Surrogate-model predictions

| Compound | Symmetry | System | Method | Remark | Result |
|---|---|---|---|---|---|
| HfZrO4 | Pc | B on Hf's site next to C on O's site, an ordered alloy | ML-estimated HSE06 | - | binding energy for E_F pinned at mid-gap 4.14 eV |
| alpha-quartz SiO2 | P3221 | C on O's site next to interstitial Li | surrogate HSE06 | - | binding energy (positive if they attract) (between neutral defects) 4.11 eV |
| monoclinic HfO2 | - | Ba on Hf's site next to interstitial C | estimated HSE06 | - | binding energy (positive if they attract) (Ba_Hf(0) + C_i(+4) → Ba_Hf–C_i(+4)) 0.68 eV |
| AlN | P63mc | Co migration by the interstitial mechanism, wurtzite, charge +3 | surrogate r2SCAN | - | migration energy 2.78 eV |
| θ-Al2O3 | - | nearest-neighbour pair of the Zn_Al substitutional defect and the As-on-Al substitution | surrogate HSE06 | shallow levels aren't counted | transition level above valence band (+2/+1) 0.01 eV |
| bulk hexagonal BN | - | complex of Al occupying one B site and Zn substituting for B at nearest-neighbour separation | ML-predicted HSE06 | - | equilibrium binding energy at the valence band's top 0.54 eV |
| wurtzite gallium(III) nitride | - | pair made of an interstitial chromium atom and an interstitial vanadium atom | estimated HSE06 | shallow levels aren't counted | charge-state transition level (2+/1+) referenced to the VBM 2.08 eV |
| β-Ga2O3 | - | complex of nitrogen replacing an oxygen atom and a Ni_Ga substitution | estimated HSE06 | - | stabilization energy of the pair in N_O(+2) + Ni_Ga(0) → N_O–Ni_Ga(+2) 1.53 eV |